Estimated by a model fitted to DFT

4H-SiC (space group P63mc), C atom at an interstitial site beside substitutional Te on the C sublattice
functional: surrogate HSE06
remark: shallow levels aren't counted
thermodynamic +4/+3 level above the valence band: 0.02 eV

monoclinic HfO2 (space group P21/c, No. 14), lanthanum substitutional on hafnium paired with an interstitial vanadium atom
functional: ML-predicted HSE06 hybrid DFT
remark: shallow levels aren't counted
ε(-/2-) − Ev: 5.13 eV

m-ZrO2, Sc replacing a Zr atom paired with an O interstitial
functional: surrogate HSE06
remark: shallow levels aren't counted
location of ε(+1/0) above the valence band edge: 1.28 eV

crystalline InGaZnO4, with Ga and Zn ordered in rows, Zr on Ga's site next to interstitial Cr
functional: ML-estimated HSE06
remark: shallow levels aren't counted
thermodynamic charge transition level (+4/+3) from the valence band: 0.84 eV

c-Si, interstitial Cu next to interstitial Ni
functional: ML-predicted HSE06
remark: shallow levels aren't counted
thermodynamic +1/0 level above the valence band: 0.97 eV

bixbyite In2O3, O monovacancy directly beside substitutional Mo on the In site
functional: ML-predicted HSE06
remark: shallow levels aren't counted
ε(+3/+2) above the valence band maximum: 2.01 eV